crystal & symmetry & system & theory & remark & result \\
\hline
ScY2Zr & #99 & (110) surface & ML-DFT (PBEsol) & - & specific surface energy 1.16 J/m² \\
HfOs contact to Si(111), with segregated Bi & - & - & ML-DFT (r2SCAN) & - & interfacial energy σ 1.18 J/m² \\
crystalline HfN on amorphous SiO2 & - & - & ML-DFT (r2SCAN) & a learned potential made the glass; this method failed a lab check & WF_eff 4.72 eV \\
Rh5PtGa6 & Immm & - & ML-DFT (r2SCAN) & - & heat of formation -0.68 eV per atom \\